AlAs/Si0.15625Ge0.84375 on GaAs(001) / ML-HSE06 + spin-orbit coupling (remark: this method failed a lab check) / valence-band offset (AlAs minus Si0.15625Ge0.84375) -1.1 eV
interface of Al0.125Ga0.875P with Al0.125Ga0.875As0.25P0.75 (substrate: GaAs(001)) / ML-HSE06 + spin-orbit coupling (remark: this method failed a lab check) / valence-band offset (Al0.125Ga0.875P minus Al0.125Ga0.875As0.25P0.75) -0.1 eV